Every entry in this file is a machine-learned estimate of what the listed functional would return, not a calculated or measured result. Some random noise has been added.

If you need the relaxed work of separation (impurity left on the energetically preferred surface) for an interface holding S at a coverage of 1/2 ML between Re (0001) and ZnO (10-10) (wurtzite structure) (remark: this method failed a lab check: a work of adhesion's change between two substrates), surrogate r2SCAN+rVV10 gives about 0.6 J m-2.
The short answer is that the surrogate HSE binding energy of the complex (> 0 is attractive) for neutral defects for interstitial C next to interstitial Li in MgO (Fm-3m) is 4.4 eV.
Next is Zn on Si's site next to interstitial C in zinc-blende SiGe (F-43m, an ordered alloy), where surrogate HSE puts the binding energy (positive if they attract) (between neutral defects) at 1.36 eV.
In the surrogate HSE description of the Pdᵢ-Pdᵢ associate in tungstenite (WS₂) (P6₃/mmc), the pair binding energy (energy released on pairing) for neutral pair from neutral constituents is about 1.0 eV.
As for Ga on Zn's site next to Sr on Zn's site in zinc-blende ZnSe (F-43m), the Eb (positive = bound) for neutral defects with surrogate HSE comes out at 0.72 eV.
The binding energy (positive if they attract) (between neutral defects) for a nearest-neighbor Al<sub>Cd</sub>–C<sub>i</sub> pair in CdTe, according to surrogate HSE, is about 1.6 eV.
Modelling a single C interstitial sitting between the HfGe film and the Si (111) surface (remark: an idealized interface) with surrogate r²SCAN, one finds that the interfacial segregation energy is -2.7 eV.
Based on surrogate r²SCAN, the segregation energy (energy change on moving the dopant from inside the semiconductor to its most stable interface site) for a substitutional Ga atom at the interface of Si (001) with an overlayer of CuAl (remark: an idealized interface) is estimated at -0.56 eV.
Here the pairing energy (neutral pair from neutral constituents, energy released on pairing) for a Scᵢ-Bi_Se pair in 2H-tungsten(IV) selenide is given by surrogate HSE as 0.5 eV.
Density functional theory with surrogate r²SCAN puts the relaxed interfacial work of separation for the Co (0001)/Ga2O3 (100) (β-gallia structure) stack with 7.6e14 atoms/cm² of H between the layers (remark: not checked against measurements) at about 0.1 J m-2.
The entry for a single PBV defect in diamond cubic Si (Fd-3m) records the surrogate HSE total binding energy (neutral cluster relative to all its separate neutral parts, positive if bound) as 2.3 eV.
The table lists the surrogate r²SCAN segregation energy (best interface site versus semiconductor bulk, negative values favour pile-up) for a single Pt interstitial at the interface of VGe2 on Si (110) (remark: an idealized interface) as about -2.46 eV.
For the defect-pair binding energy (all species neutral, positive for attraction) of one Li atom adsorbed on the sheet adjacent to Ni substituting for W in monolayer WSe2, surrogate HSE yields 1.9 eV.
For a system consisting of Cu (111) on Al2O3 (0001) (corundum structure) with 8.9 atoms of Cl per square nanometre between them (remark: this method failed a lab check: a work of adhesion's change between two substrates), the surrogate r2SCAN+rVV10 separation energy per unit area (after relaxation, impurity kept on the side that minimizes the energy) is about 0.61 J m-2.
We consider the complex formed when a single H interstitial joins the vacancy-centred BV cluster in diamond-cubic Ge (Fd$\bar{3}$m, cubic) (remark: all defects neutral), for which the surrogate HSE stepwise interstitial binding energy is about 3.1 eV.
With surrogate HSE, the association energy (positive means attraction) for neutral pair from neutral constituents for a substitutional C impurity at the O site adjacent to a substitutional F impurity at the O site in anatase (titania) is 2.7 eV.
In this work, the binding energy of the complex (neutral defects, positive if bound) for an iron–sulfur defect pair (Fe_Si–S_i) in β-Si3N4 (P63/m) at the surrogate HSE level is 2.9 eV.
[surrogate r2SCAN+rVV10] The relaxed work of adhesion for Bi (0001)/W-terminated WC (0001) (tungsten carbide structure) with F impurities at 5.1e14 cm⁻² between film and substrate (remark: this method has passed no lab check, and failed one on pairs that react) is about 0.9 J m-2.
